Estimates for ideal, clean interfaces

surrogate r²SCAN+rVV10 run on P6222 NbGe2(0001) on Pnma NiGe(001) finished: work of separation = 2.35 J/m²
surrogate r²SCAN+rVV10 run on Pm-3m LuPd(110) on Cmcm Hf3AlN(001) finished: work of separation = 2.66 J/m²
surrogate r²SCAN+rVV10 run on MgTe2O5(010) covered by Co2Si(100) (remark: this method failed a lab check: work of separation) finished: work of separation = 1.45 J/m²
surrogate r²SCAN+rVV10 run on SiGe(110) covered by WC(10-11) (remark: this method failed a lab check: work of separation) finished: work of separation = 3.24 J/m²
surrogate r²SCAN+rVV10 run on PtSb(10-11) covered by Co2FeSi(110) finished: work of separation = 2.73 J/m²
surrogate r²SCAN+rVV10 run on LiAlGe(110) covered by Co2Al9(001) (remark: this method failed a lab check: work of separation) finished: work of separation = 1.81 J/m²
surrogate r²SCAN+rVV10 run on P42/mnm V8N(110) on Pm-3m KZnF3(110) (remark: this method failed a lab check: work of separation) finished: work of separation = 1.84 J/m²
surrogate r²SCAN+rVV10 run on PbF2(110) covered by rhombohedral LaAlO3(10-14) finished: work of separation = 1.24 J/m²
surrogate r²SCAN+rVV10 run on Pm-3n Nb3Pt(110) on I4/m Hf5Te4(110) finished: work of separation = 2.35 J/m²
surrogate r²SCAN+rVV10 run on La(111)/Ta2C(01−11) interface (remark: this method has passed no lab check, and failed one on pairs that react) finished: work of separation = 2.64 J/m²
surrogate r²SCAN+rVV10 run on V6Si5(010) covered by Ni(100) finished: work of separation = 5.13 J/m²
surrogate r²SCAN+rVV10 run on La2O2Te(103) covered by Sn(110) (remark: this method failed a lab check: work of separation) finished: work of separation = 0.64 J/m²
surrogate r²SCAN+rVV10 run on Cmmm Ta5B6(010) on Pm-3m Ni3Si(110) finished: work of separation = 5.75 J/m²
surrogate r²SCAN+rVV10 run on Fm-3m YH2(111) on Pnnm OsSb2(110) (remark: this method failed a lab check: work of separation) finished: work of separation = 1.45 J/m²
surrogate r²SCAN+rVV10 run on NbGa3(001) covered by Ga(001) finished: work of separation = 2.33 J/m²
surrogate r²SCAN+rVV10 run on P-3m1 Sb2Te(0001) on I4/mcm Ta2Si(112) finished: work of separation = 2.27 J/m²
surrogate r²SCAN+rVV10 run on BAsO4(100) covered by TaRu(110) (remark: this method failed a lab check: work of separation) finished: work of separation = 3.28 J/m²
surrogate r²SCAN+rVV10 run on LiZn(111) covered by LaGa2(0001) finished: work of separation = 2.16 J/m²
surrogate r²SCAN+rVV10 run on CdTe(111)B covered by Mo2GaC(0001) (remark: this method failed a lab check: work of separation) finished: work of separation = 2.85 J/m²
surrogate r²SCAN+rVV10 run on Pm-3m Cu3Au(100) on Fd-3m YIr2(110) finished: work of separation = 3.58 J/m²
surrogate r²SCAN+rVV10 run on Fm-3m Pt(111) on Fm-3m NbC(100) finished: work of separation = 3.22 J/m²
surrogate r²SCAN+rVV10 run on HfSiO4(101) covered by HgCdTe2(100) [zincblende (110)] finished: work of separation = 0.52 J/m²
surrogate r²SCAN+rVV10 run on P-3m1 HfS2(0001) on F-43m GaP(110) finished: work of separation = 0.23 J/m²
surrogate r²SCAN+rVV10 run on PdF4(010) covered by BeO(0001)A finished: work of separation = 2.77 J/m²
surrogate r²SCAN+rVV10 run on Ca2PI(10-14) covered by Ir2P(100) (remark: this method failed a lab check: work of separation) finished: work of separation = 2.16 J/m²
surrogate r²SCAN+rVV10 run on RbH(100) covered by monoclinic Ga2O3(100) finished: work of separation = 0.67 J/m²
surrogate r²SCAN+rVV10 run on Pm-3m TmMg(100) on Pm-3m RuAl(110) finished: work of separation = 3.44 J/m²
surrogate r²SCAN+rVV10 run on V3Sb(111) covered by PtIn2(111) finished: work of separation = 2.53 J/m²
surrogate r²SCAN+rVV10 run on Im-3m Na(110) on Pm-3m Sc3InN(110) finished: work of separation = 0.85 J/m²
surrogate r²SCAN+rVV10 run on NaYS2(0001) covered by Ta2Te3(20-1) (remark: this method failed a lab check: work of separation) finished: work of separation = 0.34 J/m²
surrogate r²SCAN+rVV10 run on PtSb(10-10) covered by PdGe(111) finished: work of separation = 1.6 J/m²
surrogate r²SCAN+rVV10 run on Fm-3m TiC(100) on P4/mmm BaNb7O9(001) finished: work of separation = 2.36 J/m²